| Compound | Space group | Method | Result |
|---|---|---|---|
| hexagonal BaRu2O5 | P-6m2, no. 187 | ML-r²SCAN | magnetisation 0.003 T |
| Fm-3m RbF(100) on P-4m2 Si3Ge(112) [diamond structure (110)] | - | ML-r2SCAN+rVV10 with HSE06 band edges | conduction offset (film less substrate) 2.03 eV |
| monoclinic Rb4Hf6In23Ag5 | Cm, no. 8 | ML-r²SCAN | reflectance (dip in reflectance) 57.3 % |
| monoclinic sodium tellurite | P21/c, no. 14 | ML-r2SCAN shifted to the HSE06 gap | Abbe number 23.8 |
| triclinic Mg2Ti3Mn2Ga4O16 | P-1, no. 2 | ML-r2SCAN+U | elastic constant (C33) 253 GPa |
| orthorhombic Y4AsSe2 | Cmcm, no. 63 | ML-r²SCAN | Poisson ratio 0.288 |
| tetragonal MnNbTbO6 | P42nm, no. 102 | ML-r2SCAN+U | elastic constant (C33) 419 GPa |
| monoclinic Ba2CeF7 | P21/c, no. 14 | ML-r2SCAN+U | predicted gap slope with log volume 0.37 eV |
| YTiO3Br | C2/m | ML-r2SCAN + spin-orbit coupling | valence spin splitting 0.00 meV |
| tetragonal La2Ni4GaAs3 | P-4m2, no. 115 | ML-r²SCAN | universal anisotropy index 0.271 |
| Lu3Al5O12 | Ia-3d | ML-r2SCAN + spin-orbit coupling | r2SCAN gap with the coupling 5.30 eV |
| orthorhombic La3IrRh2Ga3 | Pmmm, no. 47 | ML-r²SCAN | rms Fermi velocity 3.67 ×10⁵ m/s |